Estimated by a model fitted to DFT

crystal; functional; remark; separation work [J/m²]
cubic Au(111)/monoclinic TaSb₂(001) junction; ML-predicted r²SCAN+rVV10; -; 2.6
cubic PtSn₂(110)/trigonal Sc₂C(101̄0) junction; ML-predicted r²SCAN+rVV10; -; 1.9
rhombohedral NaTmS₂(101̄4)/cubic MgIn₂S₄(100) junction; ML-predicted r²SCAN+rVV10; -; 0.6
tetragonal BaMoO₄(101)/tetragonal MgF₂(101) junction; ML-predicted r²SCAN+rVV10; -; 0.6
tetragonal PdHg(111)/hexagonal Si₃N₄(112̄0) junction; ML-predicted r²SCAN+rVV10; this method failed a lab check: work of separation; 1.7
orthorhombic Mo₂C(101)/hexagonal Pm(0001) junction; ML-predicted r²SCAN+rVV10; -; 3.5
orthorhombic Ru₂Si(100)/orthorhombic K₂Se₃(010) junction; ML-predicted r²SCAN+rVV10; this method failed a lab check: work of separation; 2.8
cubic VH₂(110)/hexagonal Si₃N₄(112̄0) junction; ML-predicted r²SCAN+rVV10; this method failed a lab check: work of separation; 2.6
orthorhombic Cr₃C₂(101)/orthorhombic NiGe(101) junction; ML-predicted r²SCAN+rVV10; -; 3.5
cubic V(110)/orthorhombic CaMnO₃(010) junction; ML-predicted r²SCAN+rVV10; this method failed a lab check: work of separation; 4.8
cubic RbHgF₃(110)/cubic ZrCoBi(110) junction; ML-predicted r²SCAN+rVV10; -; 3
Pm-3n W(111) on R3m GeTe(11-20); ML-predicted r²SCAN+rVV10; this method failed a lab check: work of separation; 3.1
cubic LiF(100)/cubic ZnAl₂O₄(110) junction; ML-predicted r²SCAN+rVV10; -; 0.7
cubic Bi₂Ru₂O₇(111)/cubic ZnS(111)A junction; ML-predicted r²SCAN+rVV10; this method failed a lab check: work of separation; 1.3
tetragonal VNi₃(001)/hexagonal MgTe(112̄0) junction; ML-predicted r²SCAN+rVV10; this method failed a lab check: work of separation; 1.5
hexagonal NbN(101̄1)/trigonal Zr₅Te₆(101̄1) junction; ML-predicted r²SCAN+rVV10; -; 1.9